# Neural-network predictions

Within ML-r2SCAN with HSE06 band edges, an IrSi/6H-SiC(0001) Schottky junction (remark: this method failed a lab check) is found to have an electron injection barrier of 1.65 eV. Within ML-r2SCAN with HSE06 band edges, ZrNi2Si2 on c-BN(001) (remark: this method failed a lab check) is found to have an electron injection barrier of 2.94 eV. Within ML-r2SCAN with HSE06 band edges, a GdB₆/Si(110) Schottky junction (remark: this method failed a lab check; 4f levels left out) is found to have an electron injection barrier of 0.41 eV. a RhO₂/β-Ga₂O₃(2̄01) Schottky junction was studied in ML-r2SCAN with HSE06 band edges (remark: this method failed a lab check), where its electron injection barrier equals 2.03 eV. Within ML-r2SCAN with HSE06 band edges, a V₃B₂/diamond(100) Schottky junction (remark: this method failed a lab check) is found to have an electron injection barrier of 3.94 eV. IrSn on ZnS(110) was studied in ML-r2SCAN with HSE06 band edges (remark: this method failed a lab check), where its electron injection barrier equals 1.70 eV. a Ga/4H-SiC(0001̄) Schottky junction was studied in ML-r2SCAN with HSE06 band edges (remark: this method failed a lab check), where its electron injection barrier equals 2.40 eV. a MgAg/Ga₂AsSb(110) Schottky junction was studied in ML-r2SCAN with HSE06 band edges (remark: this method failed a lab check), where its electron injection barrier equals 0.14 eV.